Estimates for ideal, clean interfaces

ML-r2SCAN+rVV10 run on P-43n Ag3PO4(110) on Cmc21 BaZnF4(010) finished: work of separation = 0.6 J/m²
ML-r2SCAN+rVV10 run on orthorhombic Cu3Sn(100) with a cubic HfRu(111) overlayer finished: work of separation = 3.5 J/m²